These calculated values have been blurred a little, so none is exact

compound; symmetry; system; functional; result
monoclinic HfO2; -; Y substituting for Hf with the Ta_Hf substitutional defect as its nearest neighbour; approximate HSE06; energy gain upon Ta_Hf(+1) + Y_Hf(-1) → Ta_Hf–Y_Hf(0) 0.41 eV
wurtzite GaN; P63mc; Sc_Ga-H_i complex; approximate HSE06; binding energy (Fermi level at mid-gap) 0.85 eV
diamond (C); -; nearest-neighbor pair of a P atom occupying a C site and a Be_C substitution; approximate HSE06; binding energy in the neutral charge state 5.12 eV
α-quartz SiO2; -; nearest-neighbour pair of the Na interstitial and one Sn atom in place of a host Si atom; approximate HSE06; binding energy of the neutral pair 2.85 eV